Within ML-HSE, substitutional nitrogen on the oxygen site (N$_{\mathrm{O}}$) in Li$_{2}$Mg$_{2}$(SO$_{4}$)$_{3}$ (space group Pbcn) (remark: further charges may be stable) is found to have a transition level above valence band (+1/0) of 1.0 eV.
Substitutional barium on the gold site (Ba$_{\mathrm{Au}}$) in Y$_{6}$Ag$_{3}$Bi$_{8}$Au$_{3}$ (space group I-43d) was studied in ML-r²SCAN with HSE06 band edges (remark: further charges may be stable), where its transition level above valence band (+1/0) equals 0.7 eV.
Within ML-r²SCAN+rVV10 with HSE06 band edges, substitutional niobium on the uranium site (Nb$_{\mathrm{U}}$) in LiScU$_{2}$O$_{4}$Cl$_{8}$ (space group P-1) (remark: further charges may be stable) is found to have a transition level above valence band (+1/0) of 1.2 eV.
Within ML-DD-RSH-CAM, substitutional hafnium on the yttrium site (Hf$_{\mathrm{Y}}$) in YCuSe$_{2}$ (space group C2/m) (remark: further charges may be stable) is found to have a transition level above valence band (+1/0) of 1.8 eV.
Within ML-DD-RSH-CAM, F on O's site in Ba2Ca(BO3)2 (space group C2/m) (remark: further charges may be stable) is found to have a transition level above valence band (+1/0) of 6.3 eV.
A magnesium self-interstitial (Mg$_{\mathrm{i}}$) in MgSe (space group Fm-3m) was studied in ML-DD-RSH-CAM (remark: further charges may be stable), where its transition level above valence band (+1/0) equals 2.9 eV.
Within ML-r²SCAN with HSE06 band edges, substitutional chlorine on the oxygen site (Cl$_{\mathrm{O}}$) in Ca$_{2}$ZrO$_{4}$ (space group Pbam) (remark: further charges may be stable) is found to have a transition level above valence band (+1/0) of 4.9 eV.
Substitutional carbon on the oxygen site (C$_{\mathrm{O}}$) in MoOS (space group R3m) was studied in ML-r²SCAN+rVV10 with HSE06 band edges (remark: further charges may be stable), where its transition level above valence band (+1/0) equals 0.2 eV.
Mn on Nb's site in Ra2ScNbO6 (space group Fm-3m) was studied in ML-r²SCAN with HSE06 band edges (remark: further charges may be stable), where its transition level above valence band (+1/0) equals 0.8 eV.
Cl on O's site in EuSbO2I (space group Cmcm) was studied in ML-r²SCAN with HSE06 band edges (remark: further charges may be stable), where its transition level above valence band (+1/0) equals 1.5 eV.
An yttrium vacancy (V$_{\mathrm{Y}}$) in Ca$_{3}$Y$_{4}$O$_{9}$ (space group R32) was studied in ML-DD-RSH-CAM (remark: further charges may be stable), where its transition level above valence band (+1/0) equals 1.9 eV.
A nitrogen vacancy (V$_{\mathrm{N}}$) in Zr$_{2}$N$_{2}$S (space group Immm) was studied in ML-HSE (remark: further charges may be stable), where its transition level above valence band (+1/0) equals 2.6 eV.
Within ML-r²SCAN+rVV10 with HSE06 band edges, I on Se's site in Na2Se (space group Fm-3m) (remark: further charges may be stable) is found to have a transition level above valence band (+1/0) of 3.0 eV.
A germanium vacancy (V$_{\mathrm{Ge}}$) in Ba$_{2}$Ge (space group Pnma) was studied in ML-r²SCAN with HSE06 band edges (remark: further charges may be stable), where its transition level above valence band (+1/0) equals 0.3 eV.
Within ML-HSE, a tellurium self-interstitial (Te$_{\mathrm{i}}$) in Ag$_{2}$GeTe$_{3}$ (space group Cmc2$_{1}$) (remark: further charges may be stable) is found to have a transition level above valence band (+1/0) of 0.2 eV.
Substitutional aluminum on the silicon site (Al$_{\mathrm{Si}}$) in Cu$_{2}$MgSiSe$_{3}$S (space group Cm) was studied in ML-HSE (remark: further charges may be stable), where its transition level above valence band (+1/0) equals 0.0 eV.
Within ML-HSE, In on Cd's site in Ag2CdSiTe4 (space group I-42m) (remark: further charges may be stable) is found to have a transition level above valence band (+1/0) of 1.1 eV.
F vacancy in CRb10AlFN2Se6P2 (space group Cmcm) was studied in ML-r²SCAN+rVV10 with HSE06 band edges (remark: further charges may be stable), where its transition level above valence band (+1/0) equals 1.7 eV.
Within ML-r²SCAN with HSE06 band edges, a hydrogen interstitial (H$_{\mathrm{i}}$) in TeSF$_{8}$ (space group P1) (remark: further charges may be stable) is found to have a transition level above valence band (+1/0) of 3.0 eV.
Within ML-HSE, substitutional cobalt on the cadmium site (Co$_{\mathrm{Cd}}$) in Cd$_{4}$Te$_{3}$S (space group Pmm2) (remark: further charges may be stable) is found to have a transition level above valence band (+1/0) of 0.0 eV.
Within ML-r²SCAN with HSE06 band edges, substitutional vanadium on the copper site in tetragonal Cu$_{2}$S (remark: further charges may be stable) is found to have a transition level above valence band (+1/0) of 1.3 eV.
A copper-on-tellurium antisite defect (Cu$_{\mathrm{Te}}$) in chalcopyrite CuAlTe$_{2}$ was studied in ML-r²SCAN with HSE06 band edges (remark: further charges may be stable), where its transition level above valence band (+1/0) equals 0.6 eV.
Within ML-HSE, a fluorine vacancy (V$_{\mathrm{F}}$) in Mg$_{5}$(BO$_{3}$)$_{3}$F (space group Pnma) (remark: further charges may be stable) is found to have a transition level above valence band (+1/0) of 4.6 eV.
Y on Cd's site in MgCd3S4 (space group P-43m) was studied in ML-HSE (remark: further charges may be stable), where its transition level above valence band (+1/0) equals 2.7 eV.